Machine-learning estimates (not simulated directly).

When a Se monovacancy (VSe) in Sr5Se4O (space group No. 71) is calculated with ML-r²SCAN+rVV10 with HSE06 band edges (remark: further charges may be stable), the charge-state transition level (0/+1) referenced to the VBM is 2.71 eV.

We ran ML-r2SCAN meta-GGA on the (101) surface of Mg8Ni2Ga (space group C2/m) and found that its surface energy per unit area is 0.91 J m-2.

We ran ML-r²SCAN+rVV10 on amorphous Ge54Sn24Se13Te9 (remark: a learned potential made the glass) and found that its Young's modulus is 50.1 GPa.

When Ta2MnRu5Zn2 (space group P4/mbm) is calculated with ML-r2SCAN meta-GGA, the E_form is -0.26 eV atom⁻¹.

When KLiMgO2 (space group No. 12) is calculated with ML-r2SCAN meta-GGA, the effective mass of electrons is 0.46 m_0.

When cubic HfO2(110) covered by rhombohedral Ni3Se2(10-11) is calculated with ML-r²SCAN+rVV10 (remark: this method failed a lab check), the work of separation per unit area is 0.84 J m-2.

We ran ML-r2SCAN meta-GGA on Ni2FeS3 (space group Imm2) and found that its electron-phonon resistivity at 300 K is 54 micro-ohm cm.

When amorphous Ba64Si36 is calculated with ML-r2SCAN meta-GGA (remark: a learned potential made the glass), the density is 4.30 g/cm³.

We ran ML-r²SCAN+rVV10 on ZnBe2Te3 (space group No. 156) (at a temperature of 300 K) and found that its lattice thermal conductivity without isotope scattering is 28.1 W/(m·K).

We ran ML-r²SCAN+rVV10 on cubic Na(100) covered by cubic PdCu3(100) (remark: this method failed a lab check) and found that its work of separation per unit area is 1.55 J m-2.

We ran ML-r²SCAN+rVV10 with HSE06 band edges on a cubic TiN(100) contact to cubic BaF2(111) (remark: this method failed a lab check) and found that its electron barrier height is 1.55 eV.

When (La2O3)0.81(Al2O3)0.11(P2O5)0.08 glass is calculated with ML-r²SCAN with HSE06's shift (remark: a learned potential made the glass; this method failed a lab check), the predicted E_g (Tauc) is 5.15 eV.

When the (110) face of InTa4Te8 (space group No. 216) is calculated with ML-r²SCAN+rVV10, the surface energy per unit area is 0.64 J m-2.

When the (01-15) face of YHf2ZrN4 (space group No. 166) is calculated with ML-r2SCAN meta-GGA, the surface energy per unit area is 1.83 J m-2.

We ran ML-r²SCAN with HSE06 band edges on Co vacancy in CoSi3P2 (space group P1) (remark: further charges may be stable) and found that its charge-state transition level (-1/0) referenced to the VBM is 0.65 eV.

When amorphous Sr60Si40 oxide is calculated with ML-r2SCAN meta-GGA (remark: a learned potential made the glass), the ε(0) is 10.3.

When a Cr dopant on a Cu site (CrCu) in ordered CuAlSe0.5S1.5 (space group No. 5) is calculated with ML-r²SCAN with HSE06 band edges (remark: further charges may be stable), the charge-state transition level (0/+1) referenced to the VBM is 1.11 eV.

We ran an ML model of the study of adsorption in HSE06 (starting from r²SCAN's structures) on the (0001) face of ScMn3Ge2 (space group No. 194) and found that its E_ads of OH (HSE06) is -1.88 eV.

When the Al0.7Sc0.3O1.29N0.14–GaAs interface is calculated with ML-r²SCAN with hybrid band edges (remark: a learned potential made the glass; this method failed a lab check), the CBO (barrier for electrons) is 2.15 eV.

We ran ML-r2SCAN meta-GGA on a single Ag ↔ Cd site swap in wurtz-stannite Ag2CdGeS4 (charge: 0) and found that its antisite pair formation energy (nearby sites) is 0.21 eV.

When La2MgMnO6 (space group P21/c) is calculated with ML-HSE06 hybrid DFT, the high-frequency dielectric constant is 4.80.

When Ag(111) on B-ended AlB2(10−14) (aluminium diboride structure) is calculated with ML-r²SCAN+rVV10 (remark: this method failed a lab check), the interface separation energy is 2.03 J m-2.

When the (10-10) face of ScNb3Fe8 (space group No. 160) is calculated with ML-r2SCAN meta-GGA, the work function is 3.97 eV.

We ran ML-r2SCAN meta-GGA on the (010) face of AgAsSeS (space group No. 6) and found that its surface energy per unit area is 0.25 J m-2.